Compound	Theory	Remark	Unrelaxed work of separation [J/m²]
Al3Zn/a-ZrO2 stack	ML-r2SCAN	a learned potential made the glass	2.04
V3Cr/a-ZrO2 stack, with 7 interfacial O atoms per nm²	ML-r2SCAN	a learned potential made the glass	3.35
crystalline TiAlN2/a-Al2O3 stack, with 2 interfacial O atoms per nm²	ML-r2SCAN	a learned potential made the glass	3.33
largely disordered AuTi on amorphous HfO2 with 2 O/nm² between them	ML-r2SCAN	a learned potential made the glass	3.49